Rough figures, taken from calculations and perturbed at random.

Entry for the vacancy–yttrium complex (Va_O–Y_Al) in alpha-Al₂O₃: approximate HSE06 transition level above valence band (-1/-2) = about 7.9 eV.
If approximate r2SCAN is used for the hydrogen–niobium complex (Hᵢ–Nb_Hf) in monoclinic HfO₂ (P2₁/c, #14), the resulting transition level above valence band (+2/+1) is 3.2 eV.
Here the transition level above valence band (0/-1) for an indium-on-hafnium substitution in monoclinic HfO₂ is given by approximate r2SCAN as -0.14 eV.
Approximate HSE06 transition level above valence band (0/-1) for the yttrium–nitrogen complex (Y_La–N_O) in hexagonal La₂O₃ (P3̄m1, #164): about 2.65 eV.
Within approximate HSE06, the transition level above valence band (+3/+2) for Ti on Zr's site next to a vacancy of O in monoclinic ZrO2 (P21/c) comes to about 0.5 eV.
Density functional theory with approximate r2SCAN puts the transition level above valence band (+2/+1) for the arsenic–arsenic complex (As_B–As_B) in zinc-blende AsB at about 0.57 eV.
